Properties predicted by machine learning for materials that may not exist (not simulated directly):

We ran ML-r²SCAN+rVV10 on a-GaO1.15N0.24 (remark: a learned potential made the glass) and found that its Young's modulus is 123 GPa. We ran ML-r²SCAN+rVV10 on a-W43Ge30As27 (at.%) (remark: a learned potential made the glass) and found that its Young's modulus is 110 GPa. When a-Ta14C43N43 (at.%, mass density 3.055 g cm⁻³) is calculated with ML-r²SCAN+rVV10 (remark: a learned potential made the glass), the Young's modulus is 413 GPa. When Ta36Hf35Cu17Ti12 metallic glass (at.%) is calculated with ML-DFT (r2SCAN) (remark: a learned potential made the glass; the modulus is about 15% above a fully relaxed glass's), the Young's modulus is 101 GPa. We ran ML-r²SCAN+rVV10 on a-Ge40Te16Se28S16 (at.%) (remark: a learned potential made the glass) and found that its Young's modulus is 23.1 GPa. We ran ML-DFT (r2SCAN) on a-Sn16N84 (at.%) (remark: a learned potential made the glass; the modulus is about 15% above a fully relaxed glass's) and found that its Young's modulus is 41.1 GPa. When a-Ti0.97B0.03O0.28N1.13 is calculated with ML-r²SCAN+rVV10 (remark: a learned potential made the glass), the Young's modulus is 174 GPa. When amorphous Ni92Bi8 oxide is calculated with ML-r²SCAN+rVV10 (remark: a learned potential made the glass), the Young's modulus is 93 GPa. We ran ML-r²SCAN+rVV10 on amorphous As11Te44Se45 (remark: a learned potential made the glass) and found that its Young's modulus is 16.5 GPa. We ran ML-r²SCAN+rVV10 on a-As58Te25Se17 (at.%) (remark: a learned potential made the glass) and found that its Young's modulus is 19.9 GPa. When a-Al2O3–ZrO2 (58.7 mol% Al2O3, 41.3 mol% ZrO2) is calculated with ML-r²SCAN+rVV10 (remark: a learned potential made the glass), the Young's modulus is 151 GPa. When a-N43C30Si27 (mass density 1.862 g cm⁻³) is calculated with ML-r²SCAN+rVV10 (remark: a learned potential made the glass), the Young's modulus is 97 GPa. We ran ML-r²SCAN+rVV10 on amorphous Nb31S69 (remark: a learned potential made the glass) and found that its Young's modulus is 39.7 GPa. When amorphous Co63Nb22Al15 oxide is calculated with ML-r²SCAN+rVV10 (remark: a learned potential made the glass), the Young's modulus is 102 GPa. We ran ML-r²SCAN+rVV10 on a-Ge60Te23Se17 (at.%) (remark: a learned potential made the glass) and found that its Young's modulus is 39.1 GPa. When a-B21H28N30Si21 (mass density 2.080 g cm⁻³) is calculated with ML-r²SCAN+rVV10 (remark: a learned potential made the glass), the Young's modulus is 102 GPa.